Task: estimate the ML-r²SCAN result for amorphous boron aluminum calcium oxynitride (B0.49Al0.4Ca0.11O0.708N0.492) (remark: a learned potential made the glass).
Answer: static dielectric constant 8

Q: What does ML-r²SCAN give for amorphous Ge34As17Se28S21 (remark: a learned potential made the glass)?
A: The static dielectric constant is 12.

Q: What does ML-r²SCAN give for a-Al0.4Zr0.39La0.13Sc0.08O1.7 (remark: a learned potential made the glass)?
A: The static dielectric constant is 18.

Q: What does ML-r²SCAN give for a-Se0.52As0.24Ti0.24 (remark: a learned potential made the glass)?
A: The static dielectric constant is 18.

Task: estimate the ML-r²SCAN result for a-Si0.79Mg0.14Zn0.07O1.79 (remark: a learned potential made the glass).
Answer: static dielectric constant 4.9

Q: What does ML-r²SCAN give for a-Si0.73Mg0.21Zr0.06O1.79 (remark: a learned potential made the glass)?
A: The static dielectric constant is 5.6.

Task: estimate the ML-r²SCAN result for a-Ta0.91Y0.09O2.41 (remark: a learned potential made the glass).
Answer: static dielectric constant 19

Q: What does ML-r²SCAN give for a-Hf0.55Y0.27Nb0.18O1.96 (remark: a learned potential made the glass)?
A: The static dielectric constant is 20.

Task: estimate the ML-r²SCAN result for amorphous Ta50Al38Zr12 oxide (remark: a learned potential made the glass).
Answer: static dielectric constant 14

Q: What does ML-r²SCAN give for a-B0.47Zn0.43Ti0.1O1.33 (remark: a learned potential made the glass)?
A: The static dielectric constant is 9.

Task: estimate the ML-r²SCAN result for a-Zr0.32Bi0.32Ta0.31Ga0.05O1.97 (remark: a learned potential made the glass).
Answer: static dielectric constant 23

Q: What does ML-r²SCAN give for amorphous Ta43Ge30In19Sn8 oxide (remark: a learned potential made the glass)?
A: The static dielectric constant is 13.

Q: What does ML-r²SCAN give for a-P0.36As0.29Se0.21B0.14 (remark: a learned potential made the glass)?
A: The static dielectric constant is 13.

Q: What does ML-r²SCAN give for amorphous hafnium aluminum zirconium oxynitride (Hf0.59Al0.29Zr0.12O1.719N0.09) (remark: a learned potential made the glass)?
A: The static dielectric constant is 17.

Task: estimate the ML-r²SCAN result for amorphous Al78Ge11Si11 oxynitride with 18% N (remark: a learned potential made the glass).
Answer: static dielectric constant 9

Q: What does ML-r²SCAN give for a-Ti0.55Sr0.45O1.55 (remark: a learned potential made the glass)?
A: The static dielectric constant is 17.

Q: What does ML-r²SCAN give for amorphous Ge38Te24Se38 (remark: a learned potential made the glass)?
A: The static dielectric constant is 16.

Task: estimate the ML-r²SCAN result for amorphous Al73Si17La7B3 oxynitride with 5% N (remark: a learned potential made the glass).
Answer: static dielectric constant 9

Q: What does ML-r²SCAN give for amorphous Si30Ge15Te55 (remark: a learned potential made the glass)?
A: The static dielectric constant is 14.

Q: What does ML-r²SCAN give for amorphous Ge48As19Ga4Se29 (remark: a learned potential made the glass)?
A: The static dielectric constant is 21.

Task: estimate the ML-r²SCAN result for melt-quenched amorphous (ZnO)0.575(In2O3)0.25(TiO2)0.175 (remark: a learned potential made the glass).
Answer: static dielectric constant 17

Q: What does ML-r²SCAN give for a-Sn0.54Si0.28W0.18O2.18 (remark: a learned potential made the glass)?
A: The static dielectric constant is 10.

Q: What does ML-r²SCAN give for a-Te0.51Al0.49O1.75 (remark: a learned potential made the glass)?
A: The static dielectric constant is 13.

Task: estimate the ML-r²SCAN result for a-Pb0.61H0.28O0.11 (mass density 1.941 g cm⁻³) (remark: a learned potential made the glass).
Answer: static dielectric constant 21